- SrPdBi2 (C2/m): ML-r²SCAN+rVV10 wavelength of the reflectance dip 432 nm